# Estimates from a network trained on simulations for real and hypothetical materials (not calculations)

At the ML-HSEsol level, Cd3Sr12GeSe16 (I-4m2) shows an estimated E_g of 2.28 eV.
At the ML-HSE06 level, sodium actinium silver oxide (NaAc4AgO8) (Cmmm) shows an estimated E_g of 2.09 eV.
At the ML-HSE06+D3 level, Mg3I4Br2 (I-42d) shows an estimated E_g of 4.68 eV.
According to ML-HSE06, potassium niobium selenide (K2NbSe3) (P6_3/mcm) has an estimated E_g of 0.28 eV.
According to ML-HSE06, yttrium bismuth chromium oxide (YBiCr2O8) (F222) has an estimated E_g of 1.65 eV.
At the ML-HSE06 level, Ca3Y2UN6 (C2/m) shows an estimated E_g of 2.55 eV.
At the ML-HSE06 level, In2Ga2SbP3 (C2) shows an estimated E_g of 1.32 eV.
According to ML-HSE06, Nb2AsS10 (P2_12_12) has an estimated E_g of 2.07 eV.
According to ML-HSE06, GeP2S (Pmn2_1) has an estimated E_g of 0.98 eV.
At the ML-HSE06 level, RbBC7 (P-6m2) shows an estimated E_g of 0.17 eV.
According to ML-HSE06, Cu16O7N (Pmn2_1) has an estimated E_g of 0.40 eV.
At the ML-HSE06 level, B3H8Se2O6Zn (P2_12_12_1) shows an estimated E_g of 5.59 eV.
According to ML-HSE06, La8Sc7SiO24 (P-1) has an estimated E_g of 0.17 eV.
According to ML-DD-r2SCANH with spin-orbit coupling, potassium lithium titanium sulfide (K2Li2TiS4) (P4_2/mcm) has an estimated E_g of 4.37 eV.
At the ML-HSE06 level, Hg9Ge3Te6Se7 (P4/mmm) shows an estimated E_g of 0.07 eV.
At the ML-HSE06+D3 level, YTlTe2 (R3m) shows an estimated E_g of 0.77 eV.